| formula | functional | remark | E_form [eV/atom] |
|---|---|---|---|
| glassy Si₀.₆P₀.₃₃Ba₀.₀₇O₂.₁ | ML-r²SCAN+rVV10 | a learned potential made the glass | -2.76 |